Surrogate-model predictions

estimated r2SCAN+rVV10 run on P6₃/mmc Zn(0001) with a Pm3̄m Ti₃InN(111) overlayer finished: work of separation = 2.41 J/m²
estimated r2SCAN+rVV10 run on O-terminated delafossite-type PtCoO₂(011̄1) covered by Fe(110) (remark: this method has passed no lab check, and failed one on pairs that react) finished: work of separation = 3.21 J/m²
estimated r2SCAN+rVV10 run on P4₁2₁2 Ti₅Si₄(100) with a P6̄m2 ZrTe(112̄0) overlayer finished: work of separation = 2.28 J/m²
estimated r2SCAN+rVV10 run on Pt-terminated delafossite-type PtCoO₂(0001) covered by Rh(001) (remark: this method has passed no lab check, and failed one on pairs that react) finished: work of separation = 5.55 J/m²
estimated r2SCAN+rVV10 run on Pnma BaH₂(001) with a Pm3̄n Mo₃Ga(111) overlayer (remark: this method failed a lab check: work of separation) finished: work of separation = 2.04 J/m²
estimated r2SCAN+rVV10 run on I4/mmm Ba₂ZnN₂(110) with an I4₁/amd HfSiO₄(100) overlayer finished: work of separation = 0.73 J/m²
estimated r2SCAN+rVV10 run on Pm3̄m TmTl(100) with a P6₃/mmc AlTi₄N₃(0001) overlayer finished: work of separation = 3.32 J/m²
estimated r2SCAN+rVV10 run on Fm-3m Li3Sb(100) on Fm-3m NaI(110) finished: work of separation = 0.41 J/m²
estimated r2SCAN+rVV10 run on I4/mcm KInTe₂(110) with a Pnma Cr₃C₂(100) overlayer (remark: this method failed a lab check: work of separation) finished: work of separation = 1.99 J/m²
estimated r2SCAN+rVV10 run on Pnnm CaBr₂(100) with an I4/mmm Ba₂ZrO₄(001) overlayer finished: work of separation = 0.24 J/m²
estimated r2SCAN+rVV10 run on P2₁/m PbTi₃O₇(001) with a Pnma TiSi(001) overlayer (remark: this method failed a lab check: work of separation) finished: work of separation = 1.92 J/m²
estimated r2SCAN+rVV10 run on I4/mcm W5Si3(101) on R-3m Ti5Al2C3(0001) finished: work of separation = 4.55 J/m²
estimated r2SCAN+rVV10 run on Cmc21 Sr2Nb2O7(010) on R-3m BaSiF6(11-20) finished: work of separation = 0.42 J/m²
estimated r2SCAN+rVV10 run on Pd(111) on NaTaO3(120) (orthorhombic perovskite structure) (remark: this method failed a lab check: a work of adhesion's change between two substrates) finished: work of separation = 0.83 J/m²
estimated r2SCAN+rVV10 run on I4/mmm OsAl₂(001) with a P3₁21 IrGe₄(101̄1) overlayer (remark: this method failed a lab check: work of separation) finished: work of separation = 2.58 J/m²
estimated r2SCAN+rVV10 run on C2/m CuAl(001) with a Pm3̄m VTc(110) overlayer finished: work of separation = 3.99 J/m²
estimated r2SCAN+rVV10 run on P6₃/mmc Tc(101̄0) with a Pm3̄m RuAl(100) overlayer finished: work of separation = 5.29 J/m²
estimated r2SCAN+rVV10 run on I4₁md NbAs(103) with a Fm3̄m Rh(100) overlayer finished: work of separation = 3.77 J/m²
estimated r2SCAN+rVV10 run on Fm3̄m CaF₂(110) with a Pm3̄m MgAu(110) overlayer (remark: this method failed a lab check: work of separation) finished: work of separation = 0.71 J/m²
estimated r2SCAN+rVV10 run on C2/c BiVO₄(110) with an I4/mmm La₂BiO₂(101) overlayer (remark: this method failed a lab check: work of separation) finished: work of separation = 1.3 J/m²
estimated r2SCAN+rVV10 run on Cmcm MgTi₂O₅(001) with an I4/mcm W₅Si₃(101) overlayer (remark: this method failed a lab check: work of separation) finished: work of separation = 1.97 J/m²
estimated r2SCAN+rVV10 run on P6/mmm MgB₂(101̄1) with an I4/mmm TiH₂(101) overlayer finished: work of separation = 2.27 J/m²
estimated r2SCAN+rVV10 run on I4/mmm HfH2(112) on P-31m CdAs2O6(10-12) (remark: this method failed a lab check: work of separation) finished: work of separation = 2.76 J/m²
estimated r2SCAN+rVV10 run on Pm-3m LaZn(100) on Fm-3m Cu(110) finished: work of separation = 3.21 J/m²